Output of a DFT surrogate for known or invented materials (not calculations)

Ag3Mn3TiSe8 in R-3m
functional: ML-r²SCAN
bulk modulus: 59 GPa

monoclinic C16H8O8Th in C2/c
functional: ML-r2SCAN+rVV10
bulk modulus: 21 GPa

tetragonal Hg2Co4CaGe4 in I-42m
functional: ML-r²SCAN
bulk modulus: 100 GPa

trigonal AlZn2Y3 in P-3m1
functional: ML-r²SCAN
bulk modulus: 66 GPa

WCrMn2La2In2 in P-4m2
functional: ML-r²SCAN
bulk modulus: 69 GPa

Sc9Al2Zn2PdO in Pmmm
functional: ML-r²SCAN
bulk modulus: 85 GPa

orthorhombic Al8O7Cl8 in I2_12_12_1
functional: ML-r2SCAN+rVV10
bulk modulus: 52 GPa

trigonal LiSr22As15 in P3m1
functional: ML-r2SCAN+rVV10
bulk modulus: 36 GPa

Ta4Ti9 in R-3m
functional: ML-r²SCAN
bulk modulus: 143 GPa

C6H7S2As in I23
functional: ML-r2SCAN+rVV10
bulk modulus: 11 GPa

tetragonal ScSeO3Cl in I-42m
functional: ML-r²SCAN
bulk modulus: 41 GPa

orthorhombic IrInS3 in Cmc2_1
functional: ML-r2SCAN+rVV10
bulk modulus: 55 GPa

Mn13Ga2 in P-1
functional: ML-r²SCAN
bulk modulus: 78 GPa

cubic Pt16Pd7Nb6 in Fm-3m
functional: ML-r²SCAN
bulk modulus: 246 GPa

Sr2NBr in R-3m
functional: ML-r²SCAN
bulk modulus: 50 GPa

BeNi2SiP in I4mm
functional: ML-r²SCAN
bulk modulus: 159 GPa